Machine-learning estimates, not calculations

## VFeSb(100)/SnO(001)
ML-r2SCAN+rVV10 results
work of separation: 1.15 J/m²

## Nb3S4(10-10)/RuSi(110)
ML-r2SCAN+rVV10 results
remark: this method failed a lab check: work of separation
work of separation: 1.97 J/m²

## RuAl(110)/Hf3Te2(001)
ML-r2SCAN+rVV10 results
work of separation: 1.1 J/m²

## Ta2Si(101)/NbB2(0001)
ML-r2SCAN+rVV10 results
work of separation: 4.68 J/m²

## I4/mmm Ca4P2O(001) on C2/c GdNbO4(110)
ML-r2SCAN+rVV10 results
work of separation: 1.28 J/m²

## Zr5Al3C(10-10)/Co2Si(101)
ML-r2SCAN+rVV10 results
work of separation: 4.26 J/m²

## cubic SrZrO3(100)/Ba2PbO4(001)
ML-r2SCAN+rVV10 results
work of separation: 2.57 J/m²

## InAs(100)/CsCl(100)
ML-r2SCAN+rVV10 results
work of separation: 0.89 J/m²